A fitted model's guesses for possibly hypothetical materials (not calculations).

LaSc2As2N (Immm, no. 71)
functional: ML-r2SCAN+rVV10
wavelength (dip in reflectance): 545 nm